Learned estimates of DFT results.

crystal  symmetry  system  functional  result
Cd₇Zn₂As₂Te₆  P3̄m1  -  ML-DD-r2SCANH with spin-orbit coupling  DD-r2SCANH minimum direct gap minus fundamental gap 0.001 eV
SrPdIn  Imma  -  ML-r2SCAN meta-GGA  energy width ΔE of the hyperbolic window 0.000 eV
La₈PtBi₂  C2/m  -  ML-r2SCAN meta-GGA  compressional wave velocity 2.83 km/s
Pb(001)/tungsten carbide-type TaN(101̄0) interface  -  -  ML-r2SCAN+rVV10  interface spacing 2.55 Å
IrZn2Ti  P4/mmm  -  ML-r2SCAN meta-GGA  largest spin magnetic moment in an atom-centered sphere 0.52 μB
Y(OH)₂Cl  P2₁  -  ML-r2SCAN+rVV10 and r2SCAN  average energy of the polar longitudinal-optic modes 51.0 meV
Ca₂Mg₃Ir₂Hf  Cm  -  ML-r2SCAN meta-GGA  minimum unscreened plasma energy over polarizations 2.43 eV
KZrVF₇  Pnna  -  ML-r2SCAN+U  estimated direct band gap 2.36 eV
Y₄C₇  P2₁/c  calculated at 300 K  ML-r2SCAN meta-GGA  median group speed of heat-conducting phonon modes 3.22 km/s
Li₃CrAsP₂  Amm2  -  ML-r2SCAN meta-GGA  interband contribution to ε2 at 1.5 eV 9.3
Ni₃SbTe₄  P4̄3m  -  ML-r2SCAN meta-GGA  reflectance at a wavelength of 633 nm 52.4 %
SnGeS4  Cmc21  -  ML-r2SCAN+rVV10  C13 12 GPa
CsCa(SiO₃)F  P6̄2m  -  ML-r2SCAN shifted to the HSE06 gap  RI at 589 nm 1.63
Al₃Si₂O₇(OH)₃ (011) surface  P1  from the bulk band edges  ML-HSE06 hybrid DFT  EA 0.94 eV
Pd3LuTe8  C2/m  -  ML-r2SCAN+rVV10  N(EF) with SOC 0.451 per eV per atom
LaY₄Mg₂Ga₃Ir  P4/mmm  -  ML-r2SCAN meta-GGA  Re εr at 633 nm wavelength -0.8